Machine-learning estimates, not calculations

compound; theory; remark; interface separation energy [J m-2]
hexagonal YCu5(0001)/cubic PbSe(111) junction; estimated r2SCAN+rVV10; this method failed a lab check: work of separation; 1.32